Within ML-r2SCAN+rVV10, La2O3(0001) (A-type sesquioxide type) covered by Mg(0001) (remark: this method failed a lab check) is found to have a work of separation of 0.7 J/m2. Within ML-hybrid DFT (HSE06), Pr substituting for Sn (PrSn) in chalcopyrite BeSnP2 (remark: further charges may be stable; 4f levels left out) is found to have an acceptor ionization energy (0/-) of 0.2 eV. Within ML-HSE06 with spin–orbit coupling, Al0.5Ga0.5Sb/ZnTe on CdSe(001) (remark: this method failed a lab check) is found to have a valence band step from ZnTe to Al0.5Ga0.5Sb of 0.6 eV. the β-Al1.25In0.5Ga0.25O3/β-Al0.5In0.25Ga1.25O3 interface on β-Al0.25Ga1.75O3(001) was studied in an ML model of a dielectric-dependent hybrid with spin–orbit coupling (remark: this method failed a lab check), where its valence band step from β-Al0.5In0.25Ga1.25O3 to β-Al1.25In0.5Ga0.25O3 equals -0.2 eV. the interface between TaB2 and ZnSe(001) was studied in ML-r2SCAN with HSE06 band edges (remark: this method failed a lab check), where its n-type barrier height equals 1.0 eV. monoclinic Sc3CuGa2 in C2/m was studied in ML-DFT (r2SCAN), where its plasma frequency equals 2.4 eV. PbTiO3/La0.5Bi0.5LuO3 on NdGaO3(001) was studied in an ML model of a dielectric-dependent hybrid with spin–orbit coupling (remark: this method failed a lab check), where its conduction band step from PbTiO3 to La0.5Bi0.5LuO3 equals 1.5 eV. Within ML-r2SCAN with HSE06's shift, amorphous Ge25Se69S6 (remark: a learned potential made the glass; this method failed a lab check) is found to have a predicted E_g (Tauc) of 1.8 eV.